Estimated by a model fitted to DFT

crystal, theory, remark, ideal work of separation [J/m^2]
P213 RhSi(100) on P-6m2 WC(10-10), surrogate r2SCAN+rVV10, -, 3.34
PbF2(111) [Fm-3m]/CuCl(100) [F-43m], surrogate r2SCAN+rVV10, -, 0.48
Ce(111)/rutile-structured GeO2(110) interface, surrogate r2SCAN+rVV10, this method failed a lab check: a work of adhesion's change between two substrates, 2.59
CrB(111) [Cmcm]/NiSi2(110) [Fm-3m], surrogate r2SCAN+rVV10, -, 3.07
P63/mmc Mg(10-11) on I-42d AgGaSe2(101), surrogate r2SCAN+rVV10, this method failed a lab check: work of separation, 1.19
Fd-3m C(110) on Fm-3m BaS(100), surrogate r2SCAN+rVV10, -, 0.79
Ti2GaN(0001) [P63/mmc]/NdHg(110) [Pm-3m], surrogate r2SCAN+rVV10, -, 2.8
MoC(10-10) [P-6m2]/YPt3(110) [Pm-3m], surrogate r2SCAN+rVV10, -, 4.6
NiSi2(110) [Fm-3m]/SiC2N4(110) [Pn-3m], surrogate r2SCAN+rVV10, this method failed a lab check: work of separation, 0.55
Zn(0001) [P63/mmc]/MgPdF6(0001) [R-3], surrogate r2SCAN+rVV10, this method failed a lab check: work of separation, 2.85
Pnma IrGe(001) on I4/m Nb5Se4(110), surrogate r2SCAN+rVV10, -, 1.55
YRh2(111) [Fd-3m]/Al2O3(0001) [R-3c], surrogate r2SCAN+rVV10, this method failed a lab check: work of separation, 2.43
Cu2ZnSiS4(010) [Pmn21]/MgI2(0001) [P-3m1], surrogate r2SCAN+rVV10, -, 0.24
Sr(10-11) [P63/mmc]/Ag(100) [Fm-3m], surrogate r2SCAN+rVV10, -, 1.55
Fd-3m TiW(110) [bcc (110)] on R-3m RbNdSe2(10-14), surrogate r2SCAN+rVV10, this method failed a lab check: work of separation, 1.39
Ta2GaC(0001) [P63/mmc]/YbIn(111) [Pm-3m], surrogate r2SCAN+rVV10, -, 3.09
VRh3(111) [Pm-3m]/Ta2AlC(0001) [P63/mmc], surrogate r2SCAN+rVV10, -, 5.79
YSi2(001) [I41/amd]/Cu2ZnGeS4(001) [I-42m], surrogate r2SCAN+rVV10, this method failed a lab check: work of separation, 0.95
Fm-3m ScAs(100) on Cmcm AgCuS(010), surrogate r2SCAN+rVV10, this method failed a lab check: work of separation, 1.06
Yb(100) [Fm-3m]/Ti2AlC(0001) [P63/mmc], surrogate r2SCAN+rVV10, -, 2.27
Pnma PtSi(100) on Fm-3m ZrO2(111), surrogate r2SCAN+rVV10, this method failed a lab check: work of separation, 1.84
RbO(001) [Immm]/KMgF3(100) [Pm-3m], surrogate r2SCAN+rVV10, -, 0.26
Pm-3m LaZn(110) on Fd-3m LaRh2(111), surrogate r2SCAN+rVV10, -, 2.37
R-3m Bi(01-12) on Fm-3m Li3Sb(110), surrogate r2SCAN+rVV10, this method failed a lab check: work of separation, 0.65